These calculated values have been blurred a little, so none is exact

When a complex of a N substitutional on O and a Zr substitutional on Si in alpha-quartz silicon dioxide (P3$_{2}$21) is calculated with approximate HSE06, the transition level below conduction band (0/-1) is 3.95 eV.

We ran approximate HSE06 on a complex of a Ti substitutional on Mg and a missing Mg atom in rock-salt magnesia and found that its transition level below conduction band (+1/0) is 6.22 eV.

When a complex of a Ta substitutional on Hf and H in an interstitial position in ordered Hf$_{0.5}$Zr$_{0.5}$O$_{2}$ (Pc) (alloy in an ordered configuration) is calculated with approximate HSE06, the transition level below conduction band (0/-1) is 1.03 eV.

When a complex of a Si substitutional on Al and a Zr substitutional on Al in α-aluminium oxide is calculated with approximate HSE06 (remark: some electrons of Si_Al–Zr_Al(-3) may be the host's own; some electrons of Si_Al–Zr_Al(-4) may be the host's own), the transition level below conduction band (-3/-4) is 0.62 eV.

When Si on Hf's site next to Ti on Hf's site in monoclinic HfO2 (P21/c) is calculated with approximate HSE06, the transition level below conduction band (+1/0) is 5.51 eV.

When a complex of a Hf substitutional on Y and a native O interstitial in cubic yttrium(III) oxide is calculated with approximate HSE06, the transition level below conduction band (+1/-1) is 3.98 eV.

When Si on B's site next to a vacancy of B in cubic BAs (F-43m) is calculated with approximate HSE06, the transition level below conduction band (+1/0) is 1.97 eV.